# Approximate values from a learned model for possibly hypothetical materials (not first-principles results)

Crystal	Functional	Remark	Work of separation [J/m²]
film of CuAu(101) on V2C(110)	ML-r²SCAN+rVV10	this method failed a lab check	3.31
film of Ir(111) on Ta-terminated Ta2N(0001)	ML-r²SCAN+rVV10	this method failed a lab check	6.59
film of Bi(0001) on HfSi2(101)	ML-r²SCAN+rVV10	this method failed a lab check	0.80
Cu(111) on RuSi(110) (caesium chloride structure)	ML-r²SCAN+rVV10	this method failed a lab check	3.32
Ca(111) on ZnF2(110) (rutile structure)	ML-r²SCAN+rVV10	this method failed a lab check	2.30
film of RuAl(110) on Ta2C(01−12)	ML-r²SCAN+rVV10	this method failed a lab check	3.95
Bi(0001) on Na2O(110) (antifluorite structure)	ML-r²SCAN+rVV10	this method failed a lab check	0.56
film of AgMg(110) on tetragonal zirconia-structured ZrO2(001)	ML-r²SCAN+rVV10	this method failed a lab check	1.14
film of Mo(110) on Mo2N(101)	ML-r²SCAN+rVV10	this method failed a lab check	4.63
Li(110) on HfSiO4(100) (zircon structure)	ML-r²SCAN+rVV10	this method failed a lab check	1.09
Os(0001) on Ta2C(0001) (anti-CdI2 structure)	ML-r²SCAN+rVV10	this method failed a lab check	6.40
Cd(0001) on Sr-ended SrHfO3(010) (orthorhombic perovskite structure)	ML-r²SCAN+rVV10	this method failed a lab check	0.66
film of Ca(111) on Ni2B(101)	ML-r²SCAN+rVV10	this method failed a lab check	2.79
Na(110) on ZrSi(111) (FeB structure)	ML-r²SCAN+rVV10	this method failed a lab check	1.09
film of Mo(110) on MgWO4(010)	ML-r²SCAN+rVV10	this method failed a lab check	1.24
film of Cd(0001) on WSi2(101)	ML-r²SCAN+rVV10	this method failed a lab check	1.52
film of Sr(111) on Mo2N(001)	ML-r²SCAN+rVV10	this method failed a lab check	1.80
film of In(101) on CaWO4(001)	ML-r²SCAN+rVV10	this method failed a lab check	0.33
film of Ta(110) on Al-terminated V2AlC(0001)	ML-r²SCAN+rVV10	this method failed a lab check	4.32
TiAl(101) on Sn-ended CaSnO3(010) (orthorhombic perovskite structure)	ML-r²SCAN+rVV10	this method failed a lab check	3.39
Ir(001) on Al-ended Nb2AlC(0001) (211 MAX structure)	ML-r²SCAN+rVV10	this method failed a lab check	5.58
Mo(110) on TaN-ended Ta2N(−12−11) (ε-Fe2N structure)	ML-r²SCAN+rVV10	this method failed a lab check	4.68
Cr(110) on LaOCl(001) (matlockite structure)	ML-r²SCAN+rVV10	this method failed a lab check	0.74
film of Co(0001) on RhSi(001)	ML-r²SCAN+rVV10	this method failed a lab check	3.57
film of Co(0001) on MoSi-terminated Mo3Si(001)	ML-r²SCAN+rVV10	this method failed a lab check	4.10
film of Pb(001) on AlF3(11−20)	ML-r²SCAN+rVV10	this method failed a lab check	0.20
CuPd(110) on Y2SiO5(−111) (X2 oxyorthosilicate structure)	ML-r²SCAN+rVV10	this method failed a lab check	1.17
film of Re(0001) on TiC(110)	ML-r²SCAN+rVV10	this method failed a lab check	5.54
film of Tl(0001) on MgTiO3(0001)	ML-r²SCAN+rVV10	this method failed a lab check	0.59
film of RuAl(110) on rutile-structured SiO2(100)	ML-r²SCAN+rVV10	this method failed a lab check	0.40
TiAl(101) on C-ended W2C(110) (ζ-Fe2N structure)	ML-r²SCAN+rVV10	this method failed a lab check	3.80
Ga(010) on OsB2(210) (ruthenium diboride structure)	ML-r²SCAN+rVV10	this method failed a lab check	2.47